At the ML-r2SCAN level, orthorhombic Sn2Pd5Rh (space group Pbam) shows a B_0 of 173 GPa.
According to ML-r2SCAN, orthorhombic SbIn2O3F3 (space group Pca2_1) has an E_form of -2.16 eV per atom.
At the ML-HSE06+D3 level, orthorhombic Re2Ga12Te17Se2S3 (space group Pmm2) shows an E_form of -0.36 eV per atom.
At the ML-r2SCAN+rVV10 level, TaSb3O7 (space group Pm) shows a shear modulus μ of 39.9 GPa.
At the ML-HSE06 with spin–orbit coupling level, the In0.5Ga0.5P–AlAs heterointerface, coherently strained to (001)-oriented InP (remark: this method failed a lab check) shows a valence band offset (In0.5Ga0.5P relative to AlAs) of 0.12 eV.
According to ML-r2SCAN, ScPt3 on InGaP2(001) has an interfacial energy per unit area (γ_int) of 0.29 J m-2.
At the ML-r2SCAN and r2SCAN+rVV10 level, KInAgCl3 (space group P-1) shows an electronic contribution to the dielectric constant of 3.72.
According to ML-HSE06, tetragonal ScSiC2 (space group I4_1/amd) has an estimated band gap E_g of 0.00 eV.
At the ML-r2SCAN+rVV10 level, monolayer MoTe2 on Pt(100) shows an energy per unit area to separate the interface into unrelaxed slabs of 1.73 J m-2.
According to ML-HSE06, amorphous SiTaON (20.8 at.% Si, 11.7 at.% Ta, 60.7 at.% O and 6.7 at.% N) (remark: a learned potential made the glass) has an estimated E_gap (incl. tail states) of 4.02 eV.
According to ML-r2SCAN+rVV10, triclinic CuHgGeZnAlTe5 (space group P1) has a shear modulus μ of 20.9 GPa.
According to an ML model of a learned potential, amorphous SiLaMgON (16.3 at.% Si, 14.2 at.% La, 11.3 at.% Mg, 44.9 at.% O and 13.4 at.% N) has a mass density (ρ) of 4.37 g/cm^3.